Surrogate-model predictions

Task: estimate the surrogate r²SCAN+rVV10 result for I41/amd CaCrO4(100) on Fm-3m GeTe(110).
Answer: work of separation per unit area 0.45 J m⁻²

Task: estimate the surrogate r²SCAN+rVV10 result for P-3m1 Rb2PtC2(10-10) on P63mc GaN(10-10).
Answer: work of separation per unit area 0.57 J m⁻²

Task: estimate the surrogate r²SCAN+rVV10 result for ferroelectric orthorhombic ZrO2 (100)/BaTiF6 (01-12).
Answer: work of separation per unit area 1.16 J m⁻²

Q: What does surrogate r²SCAN+rVV10 give for Ru7B3 (0001)/hexagonal BN (0001) (remark: this method failed a lab check: work of separation)?
A: The work of separation per unit area is 1.08 J m⁻².

Task: estimate the surrogate r²SCAN+rVV10 result for C2/m CuAl(001) on Fd-3m Ge(100) (remark: this method failed a lab check: work of separation).
Answer: work of separation per unit area 2.49 J m⁻²

Task: estimate the surrogate r²SCAN+rVV10 result for Cmcm ZrGe2(001) on R-3m KPrO2(10-14) (remark: this method failed a lab check: work of separation).
Answer: work of separation per unit area 0.95 J m⁻²

Task: estimate the surrogate r²SCAN+rVV10 result for Pa-3 CuS2(110) on Pm-3m SrTiO3(110) (remark: this method failed a lab check: work of separation).
Answer: work of separation per unit area 1 J m⁻²

Task: estimate the surrogate r²SCAN+rVV10 result for Cmcm ZrSi2(021) on P21/c Bi2O3(10-1) (remark: this method failed a lab check: work of separation).
Answer: work of separation per unit area 0.81 J m⁻²

Task: estimate the surrogate r²SCAN+rVV10 result for a Ti (0001)/YAlO3 (001) stack (remark: this method failed a lab check: a work of adhesion's change between two substrates).
Answer: interface separation energy 2.55 J m⁻²

Task: estimate the surrogate r²SCAN+rVV10 result for a Be (0001)/BaSO4 (100) stack (remark: this method failed a lab check: a work of adhesion's change between two substrates).
Answer: interface separation energy 0.54 J m⁻²

Q: What does surrogate r²SCAN+rVV10 give for P4/mbm Ta3B2(110) on P-3m1 BaMg2As2(10-11) (remark: this method failed a lab check: work of separation)?
A: The work of separation per unit area is 1.85 J m⁻².

Q: What does surrogate r²SCAN+rVV10 give for R-3c Ni3C(10-14) on Fm-3m CaTe(100) (remark: this method failed a lab check: work of separation)?
A: The work of separation per unit area is 1.64 J m⁻².